Machine-learning estimates, not calculations

compound	symmetry	system	theory	E_bind (energy released on pairing) for Mg_Hf[0] + Sn_Hf[0] -> (Mg_Hf-Sn_Hf)[0] [eV]
HfO₂	Pca2₁	defect pair of magnesium substituting for hafnium and tin substituting for hafnium	ML-HSE06	0.42